None of the values below was calculated or measured; each is a machine-learned estimate of what the named method would yield. Some random noise has been added.

Entry for an empty Al lattice site directly beside the Mn-on-Al substitution in Al2O3 (C2/m): ML-estimated HSE06 binding energy (drop in energy from two distant neutral defects to one neutral pair) = 2.8 eV.
Question: For a vacant site bordered by one Bi and one Zn in substitutional positions in germanium, what is the total binding energy (neutral cluster relative to all its separate neutral parts, positive if bound) in ML-estimated HSE06? Answer: 2.9 eV.
Question: For an extra Pd atom between lattice sites where Rh (fcc) meets Ge(110) (remark: an idealized interface), what is the interface segregation energy (lowest-energy interface site minus semiconductor bulk site) in ML-estimated r2SCAN? Answer: -1.7 eV.
As for the nearest-neighbour configuration of the O adatom and one Ni atom adsorbed on the sheet in monolayer MoS2 (remark: all defects neutral), the pairwise binding energy with ML-estimated HSE06 comes out at 1.4 eV.
If you need the relaxed separation work (lower of the values for leaving the impurity on the film or on the substrate) for TiSi2(111) (C54 structure) coated with Al3Sc(111), with Cl at a dose of 8.9e14 cm^-2 at the boundary (remark: this method has passed no lab check, and failed one on pairs that react), ML-estimated r2SCAN+rVV10 gives about 0.4 J/m².
For reference, the ML-estimated HSE06 pairing energy (isolated neutral defects minus neutral pair, positive if bound) for a substitutional Bi atom next to Bi occupying one Ge site in germanium is about 0.0 eV.
If you need the relaxed work of adhesion for CuAu(101) deposited over 0.88 ML of Mg on WO3(001) (monoclinic tungsten trioxide structure) (remark: not checked against measurements), ML-estimated r2SCAN gives about 2.2 J/m².
The relaxed work of separation obtained with ML-estimated r2SCAN+rVV10 for Pt(001) in contact with Hf-ended SrHfO3(010) (orthorhombic perovskite structure) across an interface containing Cr impurities at 3.0e14 cm⁻² (remark: this method failed a lab check: a work of adhesion's change between two substrates) is about 2.11 J/m².
